Surrogate-model predictions

{"compound": "ZrO2", "system": "vacancy-assisted Be on Zr sites (with V_Zr) with charge -6, monoclinic", "method": "ML-predicted r2SCAN", "migration barrier [eV]": 1.85}
{"compound": "wurtzite AlN", "system": "Hf on Al's site next to Mn on Al's site", "method": "estimated HSE06", "binding energy (positive if they attract) (Hf_Al(+1) + Mn_Al(+2) → Hf_Al–Mn_Al(+3)) [eV]": -1.06}
{"compound": "TaN", "space_group": "P-6m2", "system": "Ga migration by the vacancy mechanism, WC-type, on N's site, paired with a vacancy of N", "method": "ML-estimated r2SCAN", "energy barrier for diffusion (excluding formation) [eV]": 5.12}
{"compound": "wurtzite BeO", "space_group": "P63mc", "system": "single N atom replacing O as a nearest neighbour of the Ta-on-Be substitution", "method": "estimated HSE06", "remark": "shallow levels aren't counted", "-1/-2 level, VBM-referenced [eV]": 8.34}
{"compound": "diamond cubic Si", "system": "1NN complex of Pd at a site normally held by Si with substitutional In on the Si site", "method": "estimated HSE06", "equilibrium binding energy at the conduction band's bottom [eV]": 0.3}
{"compound": "baddeleyite-type HfO2", "system": "nearest-neighbour pair of the I_O substitutional defect and one Ta atom in place of a host Hf atom", "method": "ML-estimated HSE06", "binding energy of the pair in charge state -1 [eV]": 1.02}
{"compound": "HfZrO4", "space_group": "Pc", "system": "complex of Cu at a Hf site and Fe substituting for Hf, an ordered alloy", "method": "ML-estimated HSE06", "remark": "shallow levels aren't counted", "ε(-2/-3) − E_V [eV]": 1.89}
{"compound": "bixbyite In2O3", "system": "one Ca atom in place of a host In atom as a nearest neighbour of Cl occupying one O site", "method": "ML-HSE06", "binding energy at E_F = mid-gap [eV]": 0.6}
{"compound": "diamond", "system": "Hf on C's site next to interstitial H", "method": "estimated HSE06", "pair binding energy (Hf_C(0) + H_i(0) → Hf_C–H_i(0)) [eV]": 0.2}
{"compound": "zinc-blende AlAs", "system": "empty As lattice site with the As vacancy as its nearest neighbour", "method": "estimated HSE06", "remark": "shallow levels aren't counted", "ε(0/-2) − E_V [eV]": 1.58}
{"compound": "CaF2", "space_group": "Fm-3m", "system": "Al on Ca's site next to Sc on Ca's site", "method": "surrogate HSE06", "remark": "shallow levels aren't counted", "transition level above valence band (-1/-2) [eV]": 9.16}
{"compound": "wurtzite GaN", "space_group": "P63mc", "system": "Cd on Ga's site next to Ga on N's site", "method": "ML-predicted HSE06", "remark": "shallow levels aren't counted", "+4/+3 level, VBM-referenced [eV]": 0.2}
{"compound": "rock-salt MgO", "system": "Ti on Mg's site next to interstitial N", "method": "ML-predicted HSE06", "binding energy of the +1 complex [eV]": 1.84}
{"compound": "tetragonal SrTiO3", "system": "Ga_Ti-C_i pair", "method": "surrogate HSE06", "binding energy (positive if they attract) (between neutral defects) [eV]": 2.84}
{"compound": "HfSiO4", "space_group": "I41/amd", "system": "Ru migration by the interstitial mechanism, zircon-type, charge 0", "method": "ML-estimated r2SCAN", "migration energy [eV]": 0.98}
{"compound": "Ge", "space_group": "Fd-3m", "system": "+1 state of mobile interstitial Mn, diamond-cubic", "method": "ML-predicted HSE06", "diffusion barrier [eV]": 0.37}
{"compound": "4H-SiC", "space_group": "P63mc", "system": "Ni interstitial beside C substituting for Si", "method": "ML-predicted HSE06", "energy gain upon C_Si(0) + Ni_i(+1) → C_Si–Ni_i(+1) [eV]": 1.16}
{"compound": "hexagonal La2O3", "system": "Zr occupying one La site adjacent to interstitial N", "method": "estimated HSE06", "Fermi-level-dependent binding energy at the conduction band's bottom [eV]": 0.6}
{"compound": "2H-MoS2", "system": "single S vacancy and Ni occupying one Mo site on neighbouring sites", "method": "surrogate HSE06", "binding energy (Fermi level at the valence band's top) [eV]": 0.82}
{"compound": "rutile GeO2", "system": "Mg_Ge-N_O complex", "method": "surrogate HSE06", "remark": "shallow levels aren't counted", "+1/0 charge-state transition energy above the VBM [eV]": 1.53}
{"compound": "zinc-blende InP", "system": "B_In substitutional defect as a nearest neighbour of one Sn atom in place of a host In atom", "method": "ML-predicted HSE06", "binding energy (positive if they attract) (B_In(0) + Sn_In(+1) → B_In–Sn_In(+1)) [eV]": -0.03}
{"compound": "α-Al2O3", "system": "Sn in place of one Al atom paired with Zr substituting for Al", "method": "ML-predicted HSE06", "fixed-charge binding energy (q = -2) [eV]": 1.04}
{"compound": "anatase TiO2", "system": "complex of Li at an interstitial site and Y substituting for Ti at nearest-neighbour separation", "method": "surrogate HSE06", "fixed-charge binding energy for Y_Ti(0) + Li_i(+1) → Y_Ti–Li_i(+1) [eV]": 0.01}
{"compound": "β-Ga2O3", "system": "Al on the Ga site next to interstitial C", "method": "ML-HSE06", "binding energy (positive if they attract) (Fermi level at mid-gap) [eV]": 0.07}